ML-r2SCAN+rVV10 gives a-Ge₀.₇₉Sr₀.₁₂Al₀.₀₉OxNy (N/(N+O) = 0.5) (remark: a learned potential made the glass) a formation energy of -1.22 eV/atom.

ML-r2SCAN+rVV10 gives a-Sb₁₅Se₇₄Zr₁₁ (remark: a learned potential made the glass) a formation energy of -0.34 eV/atom.

ML-r2SCAN+rVV10 predicts that a-Ge₃₁Se₆Ti₆₃ (remark: a learned potential made the glass) has a formation energy of -0.56 eV/atom.

ML-r²SCAN predicts that amorphous Si66Al26B8 (remark: a learned potential made the glass) has a formation energy of 0.16 eV/atom.

ML-r2SCAN+rVV10 gives a-B₀.₅₅K₀.₂₁Zr₀.₁₆Al₀.₀₈O₁.₃₇ (remark: a learned potential made the glass) a formation energy of -2.79 eV/atom.

ML-r2SCAN+rVV10 gives a-Sn₀.₈₂Hf₀.₁₁Ga₀.₀₇O₁.₉₆₅ (remark: a learned potential made the glass) a formation energy of -1.96 eV/atom.

ML-r2SCAN+rVV10 predicts that a-Zn₀.₇₂Al₀.₁₉Sc₀.₀₉O₁.₁₄ (remark: a learned potential made the glass) has a formation energy of -2.14 eV/atom.

ML-r2SCAN+rVV10 gives a-Al₀.₇₈Ba₀.₁₁Hf₀.₀₉Si₀.₀₂O₁.₅ (remark: a learned potential made the glass) a formation energy of -3.30 eV/atom.

ML-r2SCAN+rVV10 predicts that amorphous Al83B17 oxynitride with 24% N (remark: a learned potential made the glass) has a formation energy of -2.62 eV/atom.

ML-r2SCAN+rVV10 gives a-Ge₁₇S₃₁Sb₃₂Te₂₀ (remark: a learned potential made the glass) a formation energy of -0.07 eV/atom.

ML-r2SCAN+rVV10 gives a-Zr₀.₅₇Al₀.₂₄La₀.₁₉O₁.₇₈₅ (remark: a learned potential made the glass) a formation energy of -3.61 eV/atom.

ML-r2SCAN+rVV10 predicts that a-As₃₃In₈Te₅₉ (remark: a learned potential made the glass) has a formation energy of 0.03 eV/atom.